Task: estimate the ML-HSE06 + SOC result for a GeSn (Sn fraction 0.125)/SiGe (Ge fraction 0.5) heterostructure, (110) orientation, at the in-plane lattice constant of Si0.5Ge0.5 (remark: this method failed a lab check).
Answer: Ec(Si0.5Ge0.5) - Ec(Ge0.875Sn0.125) 0.20 eV

Q: What does ML-HSE06 + SOC give for CdS/AlP0.1875Sb0.8125 on ZnTe(110) (remark: this method failed a lab check)?
A: The Ec(AlP0.1875Sb0.8125) - Ec(CdS) is 1.14 eV.

Q: What does ML-HSE06 + SOC give for an InGaAs (In fraction 0.125)/In0.375Ga0.625As0.5625P0.4375 heterostructure, (110) orientation, at the in-plane lattice constant of GaAs (remark: this method failed a lab check)?
A: The Ec(In0.375Ga0.625As0.5625P0.4375) - Ec(In0.125Ga0.875As) is 0.07 eV.

Task: estimate the ML-HSE06 + SOC result for a SiGe (Ge fraction 0.75)/SiGe (Ge fraction 0.40625) heterostructure, (110) orientation, at the in-plane lattice constant of Ge (remark: this method failed a lab check).
Answer: Ec(Si0.59375Ge0.40625) - Ec(Si0.25Ge0.75) -0.19 eV

Task: estimate the ML-HSE06 + SOC result for Al0.625Ga0.375As0.25Sb0.75/Al0.125Ga0.875Sb on GaSb(001) (remark: this method failed a lab check).
Answer: Ec(Al0.125Ga0.875Sb) - Ec(Al0.625Ga0.375As0.25Sb0.75) -0.23 eV

Q: What does ML-HSE06 + SOC give for a GaPSb (Sb fraction 0.625)/Cd0.5625Mg0.4375S0.25Se0.75 heterostructure, (110) orientation, at the in-plane lattice constant of GaSb (remark: this method failed a lab check)?
A: The Ec(Cd0.5625Mg0.4375S0.25Se0.75) - Ec(GaP0.375Sb0.625) is 0.05 eV.

Q: What does ML-HSE06 + SOC give for an InGaP (In fraction 0.625)/In0.125Al0.875As0.125P0.875 heterostructure, (001) orientation, at the in-plane lattice constant of GaP (remark: this method failed a lab check)?
A: The Ec(In0.125Al0.875As0.125P0.875) - Ec(In0.625Ga0.375P) is -0.26 eV.

Task: estimate the ML-HSE06 + SOC result for an In0.9375Al0.0625As0.875Sb0.125/In0.5Ga0.5As0.375Sb0.625 heterostructure, (110) orientation, at the in-plane lattice constant of In0.85Ga0.15As (remark: this method failed a lab check).
Answer: Ec(In0.5Ga0.5As0.375Sb0.625) - Ec(In0.9375Al0.0625As0.875Sb0.125) 0.40 eV

Task: estimate the ML-HSE06 + SOC result for a SiGe (Ge fraction 0.25)/Si0.71875Ge0.1875Sn0.09375 heterostructure, (110) orientation, at the in-plane lattice constant of Si0.25Ge0.75 (remark: this method failed a lab check).
Answer: Ec(Si0.71875Ge0.1875Sn0.09375) - Ec(Si0.75Ge0.25) 0.04 eV

Q: What does ML-HSE06 + SOC give for an InP/In0.875Ga0.125As0.5625P0.4375 heterostructure, (001) orientation, at the in-plane lattice constant of In0.6875Ga0.3125As (remark: this method failed a lab check)?
A: The Ec(In0.875Ga0.125As0.5625P0.4375) - Ec(InP) is -0.26 eV.

Q: What does ML-HSE06 + SOC give for a SiGe (Ge fraction 0.9375)/Al0.375Ga0.625As0.75P0.25 heterostructure, (001) orientation, at the in-plane lattice constant of Ge (remark: this method failed a lab check)?
A: The Ec(Al0.375Ga0.625As0.75P0.25) - Ec(Si0.0625Ge0.9375) is 0.18 eV.

Q: What does ML-HSE06 + SOC give for an AlAsSb (Sb fraction 0.25)/In0.6875Ga0.3125As0.5625P0.4375 heterostructure, (110) orientation, at the in-plane lattice constant of GaAs (remark: this method failed a lab check)?
A: The Ec(In0.6875Ga0.3125As0.5625P0.4375) - Ec(AlAs0.75Sb0.25) is -0.19 eV.

Q: What does ML-HSE06 + SOC give for an InPSb (Sb fraction 0.0625)/InAs heterostructure, (001) orientation, at the in-plane lattice constant of GaAs (remark: this method failed a lab check)?
A: The Ec(InAs) - Ec(InP0.9375Sb0.0625) is -0.40 eV.

Task: estimate the ML-HSE06 + SOC result for Al0.125Ga0.875As0.5P0.5/InP on InP(110) (remark: this method failed a lab check).
Answer: Ec(InP) - Ec(Al0.125Ga0.875As0.5P0.5) 0.02 eV

Task: estimate the ML-HSE06 + SOC result for an In0.125Al0.625Ga0.25As/GaAsSb (Sb fraction 0.0625) heterostructure, (110) orientation, at the in-plane lattice constant of Ge (remark: this method failed a lab check).
Answer: Ec(GaAs0.9375Sb0.0625) - Ec(In0.125Al0.625Ga0.25As) -0.26 eV

Q: What does ML-HSE06 + SOC give for GaAs0.125Sb0.875/In0.6875Ga0.3125As0.5625P0.4375 on In0.75Al0.25As(001) (remark: this method failed a lab check)?
A: The Ec(In0.6875Ga0.3125As0.5625P0.4375) - Ec(GaAs0.125Sb0.875) is -0.58 eV.

Q: What does ML-HSE06 + SOC give for an InGaN (In fraction 0.125)/AlGaN (Al fraction 0.9375) heterostructure, (10−10) orientation, at the in-plane lattice constant of GaN (remark: this method failed a lab check)?
A: The Ec(Al0.9375Ga0.0625N) - Ec(In0.125Ga0.875N) is 1.37 eV.

Task: estimate the ML-HSE06 + SOC result for an In0.125Al0.625Ga0.25N/InGaN (In fraction 0.3125) heterostructure, (0001) orientation, at the in-plane lattice constant of GaN (remark: this method failed a lab check).
Answer: Ec(In0.3125Ga0.6875N) - Ec(In0.125Al0.625Ga0.25N) -1.14 eV

Q: What does ML-HSE06 + SOC give for an In0.5Al0.1875Ga0.3125P/InGaAs (In fraction 0.25) heterostructure, (001) orientation, at the in-plane lattice constant of In0.3125Ga0.6875P (remark: this method failed a lab check)?
A: The Ec(In0.25Ga0.75As) - Ec(In0.5Al0.1875Ga0.3125P) is -0.48 eV.

Q: What does ML-HSE06 + SOC give for an AlGaAs (Al fraction 0.75)/AlGaP (Al fraction 0.6875) heterostructure, (001) orientation, at the in-plane lattice constant of GaAs (remark: this method failed a lab check)?
A: The Ec(Al0.6875Ga0.3125P) - Ec(Al0.75Ga0.25As) is -0.42 eV.

Task: estimate the ML-HSE06 + SOC result for an AlGaSb (Al fraction 0.25)/GaPSb (Sb fraction 0.9375) heterostructure, (001) orientation, at the in-plane lattice constant of InP (remark: this method failed a lab check).
Answer: Ec(GaP0.0625Sb0.9375) - Ec(Al0.25Ga0.75Sb) -0.06 eV

Task: estimate the ML-HSE06 + SOC result for a Si/SiGe (Ge fraction 0.1875) heterostructure, (001) orientation, at the in-plane lattice constant of Si0.21875Ge0.78125 (remark: this method failed a lab check).
Answer: Ec(Si0.8125Ge0.1875) - Ec(Si) 0.14 eV

Task: estimate the ML-HSE06 + SOC result for a GaAs/In0.75Ga0.25As0.875P0.125 heterostructure, (001) orientation, at the in-plane lattice constant of InP (remark: this method failed a lab check).
Answer: Ec(In0.75Ga0.25As0.875P0.125) - Ec(GaAs) -0.28 eV

Task: estimate the ML-HSE06 + SOC result for GaAs0.875P0.125/InP on InP(001) (remark: this method failed a lab check).
Answer: Ec(InP) - Ec(GaAs0.875P0.125) 0.04 eV

Q: What does ML-HSE06 + SOC give for Si0.28125Ge0.71875/Si0.6875Ge0.28125Sn0.03125 on GaAs(110) (remark: this method failed a lab check)?
A: The Ec(Si0.6875Ge0.28125Sn0.03125) - Ec(Si0.28125Ge0.71875) is -0.21 eV.

Task: estimate the ML-HSE06 + SOC result for an InAlN (In fraction 0.3125)/AlN heterostructure, (0001) orientation, at the in-plane lattice constant of In0.125Al0.875N (remark: this method failed a lab check).
Answer: Ec(AlN) - Ec(In0.3125Al0.6875N) 1.61 eV

Q: What does ML-HSE06 + SOC give for a CdS/In0.6875Ga0.3125As0.5625P0.4375 heterostructure, (001) orientation, at the in-plane lattice constant of In0.9375Ga0.0625P (remark: this method failed a lab check)?
A: The Ec(In0.6875Ga0.3125As0.5625P0.4375) - Ec(CdS) is 0.05 eV.

Q: What does ML-HSE06 + SOC give for an InGaAs (In fraction 0.5)/In0.3125Ga0.6875As0.875P0.125 heterostructure, (001) orientation, at the in-plane lattice constant of ZnSe0.25Te0.75 (remark: this method failed a lab check)?
A: The Ec(In0.3125Ga0.6875As0.875P0.125) - Ec(In0.5Ga0.5As) is 0.08 eV.

Q: What does ML-HSE06 + SOC give for a GaPSb (Sb fraction 0.75)/CdSTe (Te fraction 0.0625) heterostructure, (110) orientation, at the in-plane lattice constant of InP (remark: this method failed a lab check)?
A: The Ec(CdS0.9375Te0.0625) - Ec(GaP0.25Sb0.75) is -0.68 eV.

Task: estimate the ML-HSE06 + SOC result for an InGaAs (In fraction 0.4375)/GaAsP (P fraction 0.125) heterostructure, (001) orientation, at the in-plane lattice constant of In0.75Al0.25As (remark: this method failed a lab check).
Answer: Ec(GaAs0.875P0.125) - Ec(In0.4375Ga0.5625As) 0.24 eV

Q: What does ML-HSE06 + SOC give for a GaAsSb (Sb fraction 0.375)/InGaAs (In fraction 0.1875) heterostructure, (001) orientation, at the in-plane lattice constant of GaP0.875Sb0.125 (remark: this method failed a lab check)?
A: The Ec(In0.1875Ga0.8125As) - Ec(GaAs0.625Sb0.375) is -0.21 eV.

Task: estimate the ML-HSE06 + SOC result for In0.6875Ga0.3125P/In0.9375Ga0.0625As0.9375Sb0.0625 on GaAs(110) (remark: this method failed a lab check).
Answer: Ec(In0.9375Ga0.0625As0.9375Sb0.0625) - Ec(In0.6875Ga0.3125P) -0.59 eV